| compound | space group | method | result |
|---|---|---|---|
| Ca6Pt5Sn | Immm | ML-r²SCAN | solar absorptance at zero transmittance 32 % |
| ErCuSn | P-62m, hexagonal | ML-r²SCAN | reflectivity at 650 nm 52 % |